Task: estimate the ML-DFT (PBEsol) result for SrHf4N6 [Cmcm].
Answer: shear modulus 118 GPa